ML-HSE06 hybrid DFT gives a (101)-oriented RbReO4 surface in #62 (from the bulk band edges) an ionization energy of 8.0 eV. ML-r2SCAN+rVV10 predicts that the Sb(0001)/Ta2O5(100) (B-type pentoxide structure) interface (remark: this method failed a lab check) has a separation work of 0.3 J/m2. ML-r2SCAN meta-GGA gives ZrCu2P4 in #139 an estimated band gap Eg of 0.0 eV. ML-DD-RSH-CAM predicts that Pt on the S site (PtS) in Ra2Cu2NpS5 in #12 (remark: further charges may be stable) has a (0/-) thermodynamic transition level above the valence band edge of 1.4 eV. ML-HSE06 hybrid DFT predicts that a native As interstitial (As(i)) in ordered AlAs0.5P0.5 in #115 (remark: further charges may be stable) has a (+/0) thermodynamic transition level above the valence band edge of 1.1 eV. ML-r2SCAN+rVV10 with HSE06 band edges gives the LaCuO3(10-14)/Li3P(10-10) interface, fit 3 (remark: this method failed a lab check) an n-type barrier height of 0.8 eV. ML-r2SCAN+rVV10 gives RbGdGeSe4 in #71 a ΔHf of -1.3 eV atom⁻¹. an ML model of a dielectric-dependent hybrid with spin–orbit coupling predicts that BaHf0.75Ti0.25O3/BaSnO3 grown on BaSnO3(001) (remark: this method failed a lab check) has a VBO (first layer relative to the second layer) of 0.3 eV. ML-r2SCAN meta-GGA predicts that Zr6PtPb in #200 has a G-modulus of 51 GPa. ML-r2SCAN meta-GGA predicts that amorphous B58Mg27Ni11P4 oxide (remark: a learned potential made the glass) has a low-frequency dielectric constant of 5.9. ML-r2SCAN+rVV10 predicts that the In(101)/Ga2O3(01−12) (corundum structure) interface (remark: this method failed a lab check) has a separation work of 0.9 J/m2. ML-r2SCAN+rVV10 gives C8H11ClCuN2O3S in #2 a G-modulus of 7 GPa.